Surrogate-model predictions

PrH2(111) [Fm-3m]/In(101) [I4/mmm] was studied in ML-estimated r²SCAN+rVV10, where its interfacial work of separation equals 1.18 J m⁻². Within ML-estimated r²SCAN+rVV10, CaTi2O4(010) [Cmcm]/MgBe2N2(0001) [P-3m1] (remark: this method failed a lab check: work of separation) is found to have an interfacial work of separation of 1.68 J m⁻². Within ML-estimated r²SCAN+rVV10, R-3 Mo3Te4(10-11) on Pm-3m YMg(110) is found to have an interfacial work of separation of 1.89 J m⁻². Within ML-estimated r²SCAN+rVV10, the Os(0001)/HfO2(111) (baddeleyite type) interface (remark: this method failed a lab check: a work of adhesion's change between two substrates) is found to have an interfacial work of separation of 1.54 J m⁻².